Machine-learned estimates follow: all values approximate what the named method would give, and none is a calculation or measurement. Some random noise has been added.

In ML-r2SCAN+rVV10, the relaxed work of adhesion associated with a film of W (110) on Ta-terminated TaN (0001) (tungsten carbide type) with F at an areal density of 13.5 nm^-2 at the interface (remark: this method has passed no lab check, and failed one on pairs that react) is 0.5 J/m2.
If you need the relaxed work of separation (cost per unit area of detaching the film, with the impurity on the more favourable face) for a film of Pt (111) on scheelite-type SrMoO4 (001) with Mn at 0.92 monolayer coverage at the interface (remark: not checked against measurements), ML-r2SCAN gives 1.3 J/m2.
Q: What is the ML-r2SCAN segregation energy per dopant atom for the Sc_i defect at the Ge (110) face beneath a layer of Co (hcp) (remark: an idealized interface)? A: about -3.7 eV.
ML-r2SCAN+rVV10 puts the work of adhesion (energy per area to part the interface into relaxed surfaces, leaving the impurity where the energy is lower) for Ag (111)/β-YF3-type YF3 (001) with Cr impurities at 2.3e14 cm⁻² between film and substrate (remark: this method failed a lab check: a work of adhesion's change between two substrates) at 0.79 J/m2.
Checked the ML-r2SCAN interfacial work of separation (both surfaces relaxed, impurity retained by the one that binds it more strongly) for an interface holding 3.9 atoms/nm² of B between Ta (110) and orthorhombic perovskite-type YAlO3 (100) (remark: not checked against measurements) and got 1.6 J/m2.
For an interface holding S at a dose of 1.4e15 cm^-2 between Nb (110) and Ti-terminated Mn5Si3-type Ti5Si3 (0001) (remark: not checked against measurements), the relaxed film-substrate work of separation expected from ML-r2SCAN is 2.8 J/m2.
[ML-r2SCAN] The interfacial dopant segregation energy for the CaO/Si (001) heterointerface hosting a substitutional B atom (remark: an idealized interface; a learned potential made the glass) is -0.1 eV.
Result for the Er5Si3/Si (111) heterointerface hosting the Al-on-Si substitution (remark: an idealized interface), ML-r2SCAN level, segregation energy: -1.3 eV.
